Estimates for ideal, clean interfaces

At the ML-estimated r²SCAN+rVV10 level, CoGa3(001) on top of ScRh3(100) shows an interfacial work of separation of 4.87 J/m^2.

According to ML-estimated r²SCAN+rVV10, Ag(111) on top of SrCN2(01-12) (remark: this method failed a lab check: work of separation) has an interfacial work of separation of 0.57 J/m^2.